Rough figures, taken from calculations and perturbed at random.

At the approximate HSE06 level, the E<sub>b</sub> for E<sub>F</sub> = E<sub>v</sub> + E<sub>g</sub>/2 (positive if bound) for Be on Ga's site next to C on As's site in CuAu-I ordered InGaAs2 (P-4m2, an ordered alloy) is about -0.69 eV.
The approximate PBE0 data give the (0/1+) CTL above the VBM for the Li-Mg pair (Li<sub>Zn</sub>–Mg<sub>Zn</sub>) in InGaZnO<sub>4</sub> (P2/m, an ordered alloy) as 0.4 eV.
For the E<sub>b</sub> for (O<sub>N</sub>–V<sub>Si</sub>)<sup>1+</sup> from O<sub>N</sub><sup>1+</sup> + V<sub>Si</sub><sup>0</sup> (positive if bound) of O on N's site next to a vacancy of Si in beta-Si3N4 (P63/m) (remark: the host may rearrange around O_N–v_Si(+1); O_N–v_Si can rearrange into a lower defect; v_Si can rearrange into a lower defect), approximate r²SCAN yields 2.37 eV.
For reference, the approximate HSE06 E<sub>b</sub> for neutral defects (positive if bound) for Sr on Hf's site next to Y on Hf's site in HfO2 (Pca21) is 0.1 eV.
In the approximate PBE0 description of the Ta-H pair (Ta<sub>Hf</sub>–H<sub>i</sub>) in HfO<sub>2</sub> (Pca2<sub>1</sub>) (remark: some electrons of Ta_Hf–H_i(-5) may be the host's own), the (5-/3-) CTL above the VBM is about 6.4 eV.
The E<sub>b</sub> for (C<sub>O</sub>–F<sub>O</sub>)<sup>5+</sup> from C<sub>O</sub><sup>4+</sup> + F<sub>O</sub><sup>1+</sup> (positive if bound) obtained with approximate r²SCAN for the C-F pair (C<sub>O</sub>–F<sub>O</sub>) in monoclinic ZrO<sub>2</sub> (remark: the host may rearrange around C_O(+4)) is 0.08 eV.
If you need the E(solute at interface) − E(solute in bulk AlAs) for interstitial F at the AlAs/GaAs(001) interface (1.56×10¹⁴ per cm²), approximate HSE06 gives -0.12 eV.
Going by approximate HSE06, the E<sub>b</sub> for E<sub>F</sub> = E<sub>v</sub> + E<sub>g</sub>/2 (positive if bound) for the Si-Si pair (Si<sub>As</sub>–Si<sub>Ga</sub>) in GaAs should be about 0.35 eV.
